Surrogate-model predictions

| Crystal | Method | Remark | Result |
|---|---|---|---|
| Mo (110)/Si (100) interface | estimated r2SCAN+rVV10 | this method failed a lab check: work of separation | work per unit area to separate the interface into two free surfaces 3.56 J m-2 |
| NbIr<sub>3</sub> (110)/Cu<sub>2</sub>ZnGeSe<sub>4</sub> (001) interface | estimated r2SCAN+rVV10 | this method failed a lab check: work of separation | work per unit area to separate the interface into two free surfaces 2.38 J m-2 |
| NbB<sub>2</sub> (10-11)/Rb<sub>2</sub>CaH<sub>4</sub> (001) interface | estimated r2SCAN+rVV10 | this method failed a lab check: work of separation | work per unit area to separate the interface into two free surfaces 0.73 J m-2 |
| TaP (103)/BaAu<sub>2</sub>O<sub>4</sub> (112) interface | estimated r2SCAN+rVV10 | this method failed a lab check: work of separation | work per unit area to separate the interface into two free surfaces 2.93 J m-2 |
| TaC (100)/MgSe<sub>2</sub> (100) interface | estimated r2SCAN+rVV10 | this method failed a lab check: work of separation | work per unit area to separate the interface into two free surfaces 0.9 J m-2 |
| ZnF<sub>2</sub> (100)/Cr (110) interface | estimated r2SCAN+rVV10 | this method has passed no lab check, and failed one on pairs that react | reversible work per unit area to separate the interface into two free surfaces 2.07 J m-2 |
| Fm-3m Pd(110) on Ibam V6Si5(011) | estimated r2SCAN+rVV10 | - | work per unit area to separate the interface into two free surfaces 4.44 J m-2 |
| TiAl (110)/Hf (0001) interface | estimated r2SCAN+rVV10 | - | work per unit area to separate the interface into two free surfaces 3.82 J m-2 |
| Y<sub>2</sub>BiO<sub>2</sub> (101)/Ir<sub>3</sub>Si (001) interface | estimated r2SCAN+rVV10 | - | work per unit area to separate the interface into two free surfaces 2.29 J m-2 |
| KTbS<sub>2</sub> (10-14)/SrF<sub>2</sub> (110) interface | estimated r2SCAN+rVV10 | - | work per unit area to separate the interface into two free surfaces 0.71 J m-2 |
| Mg<sub>2</sub>Sn (111)/cubic GeTe (111) interface | estimated r2SCAN+rVV10 | - | work per unit area to separate the interface into two free surfaces 0.71 J m-2 |
| ThTe (110)/Pt<sub>2</sub>Si (100) interface | estimated r2SCAN+rVV10 | - | work per unit area to separate the interface into two free surfaces 2.45 J m-2 |
| Fm-3m K2S(110) on I-42d CuAlS2(110) | estimated r2SCAN+rVV10 | - | work per unit area to separate the interface into two free surfaces 0.76 J m-2 |
| YF<sub>3</sub> (010)/Te<sub>2</sub>SO<sub>7</sub> (010) interface | estimated r2SCAN+rVV10 | - | work per unit area to separate the interface into two free surfaces 0.23 J m-2 |
| R-3m HgIn(01-12) on P-3m1 Ta2C(0001) | estimated r2SCAN+rVV10 | - | work per unit area to separate the interface into two free surfaces 2.96 J m-2 |
| Sn(100) on N-ended Ta2N(0001) (ε-Fe2N structure) | estimated r2SCAN+rVV10 | this method has passed no lab check, and failed one on pairs that react | reversible work per unit area to separate the interface into two free surfaces 0.98 J m-2 |
| CaPtF<sub>6</sub> (11-20)/SrS (100) interface | estimated r2SCAN+rVV10 | - | work per unit area to separate the interface into two free surfaces 0.91 J m-2 |
| P63/mmc Sr(10-10) on Cmcm YSi(001) | estimated r2SCAN+rVV10 | - | work per unit area to separate the interface into two free surfaces 1.19 J m-2 |
| P-421c Pd4S(110) on P42/mnm SnO2(101) | estimated r2SCAN+rVV10 | this method failed a lab check: work of separation | work per unit area to separate the interface into two free surfaces 1.81 J m-2 |
| VN (100)/TlBr (110) interface | estimated r2SCAN+rVV10 | this method failed a lab check: work of separation | work per unit area to separate the interface into two free surfaces 0.57 J m-2 |
| Mo<sub>2</sub>GaC (0001)/Ru<sub>5</sub>Si<sub>3</sub> (010) interface | estimated r2SCAN+rVV10 | - | work per unit area to separate the interface into two free surfaces 5.27 J m-2 |
| P63/mcm Sc5Ge3(0001) on P6422 TaSi2(0001) | estimated r2SCAN+rVV10 | - | work per unit area to separate the interface into two free surfaces 3.05 J m-2 |
| Hf<sub>2</sub>Te (100)/Mo<sub>2</sub>B (101) interface | estimated r2SCAN+rVV10 | - | work per unit area to separate the interface into two free surfaces 2.86 J m-2 |
| YZn (100)/Pb<sub>2</sub>ZrTiO<sub>6</sub> (110) [perovskite (100)] interface | estimated r2SCAN+rVV10 | this method failed a lab check: work of separation | work per unit area to separate the interface into two free surfaces 2.33 J m-2 |